Estimates, from a fitted model

# ML-estimated fundamental band gap [eV]; ML-estimated bulk modulus K [GPa]; ML-estimated mean atomic volume [Å³]; ML-estimated linear thermal expansion coefficient [ppm/K]
Cs4PbI5.9Cl0.1 is 3.38 9.2 50 39.3
monoclinic Sr2Ni0.11Zn0.89TeO6 (space group C2/m, monoclinic) is 4.10 140 12.5 11.9
Ge0.99Si0.02In0.01Ga0.01Te is 0.70 35.9 27 15.0
Ag2S4TiZn is 1.97 57 21 7.3
Ca2Ag3Cl7 is 4.62 33.0 24 27.1
RbNbMoO6 is 3.23 61 15.7 13.1
Pr3Si2O8I is 4.85 103 15.3 10.8
In(SbS2)2 is 1.65 30.2 24 15.6
Ba1.98Ca0.02AgSi3 is 0.16 51 26 13.0
Pb0.6Sn0.4PS3 is 2.33 30.2 23 16.2
Sn2SbS1.62Se0.38I3 is 1.56 20.4 33 22.0
Cu2Se3Te is 0.73 53 22 12.8
Cl0.1Br0.9 is 2.10 8.2 33 48.3
Ba1.96Sr0.04TeO is 2.92 40.4 32 16.0
CeZnN5O10 is 3.12 32.9 13.4 20.8
Co0.3Ni2.7P2O8 is 4.33 120 10.6 9.6
TbH12O6Cl3 is 6.49 24.6 11.2 27.2
Ga0.99Fe0.01BiTeO6 is 3.42 149 12.7 6.0
Ca0.63Co1.37GeO4 is 3.06 110 12.2 10.0
HfTeO is 1.23 51 20 11.5
MgCu2GeSe4 is 1.61 64 23 9.1
Ru0.85Rh0.15S1.9 is 1.16 182 14.8 7.5
Mo0.5W0.5O2 is 0.91 246 11.1 4.6
Tl2Ga2SeO3 is 2.46 49.7 19.2 10.5